Estimates for ideal, clean interfaces

MgCu<sub>2</sub> (111) on top of NbSe<sub>2</sub> (0001) by ML-r2SCAN+rVV10 → work per unit area to separate the interface into two free surfaces 1.57 J m⁻²
CrB (021) on top of VRh<sub>3</sub> (111) by ML-r2SCAN+rVV10 → work per unit area to separate the interface into two free surfaces 5.63 J m⁻²
Pm-3m TbMg(100) on I-42d CuAlTe2(110) by ML-r2SCAN+rVV10 (remark: this method failed a lab check: work of separation) → work per unit area to separate the interface into two free surfaces 2.14 J m⁻²
Ba<sub>2</sub>NF (10-14) on top of Cu<sub>2</sub>GeSe<sub>3</sub> (010) by ML-r2SCAN+rVV10 → work per unit area to separate the interface into two free surfaces 1.19 J m⁻²
Pm-3m Ti3AlN(100) on I41/amd Sn(100) by ML-r2SCAN+rVV10 → work per unit area to separate the interface into two free surfaces 2.17 J m⁻²
Ni<sub>3</sub>P (100) on top of Pt (100) by ML-r2SCAN+rVV10 → work per unit area to separate the interface into two free surfaces 3.9 J m⁻²
Na (110) on top of MgH<sub>2</sub> (101) by ML-r2SCAN+rVV10 (remark: this method failed a lab check: work of separation) → work per unit area to separate the interface into two free surfaces 0.51 J m⁻²
P63/mmc Ti3Al(10-10) on C2/c SrGa4O7(100) by ML-r2SCAN+rVV10 (remark: this method failed a lab check: work of separation) → work per unit area to separate the interface into two free surfaces 3.66 J m⁻²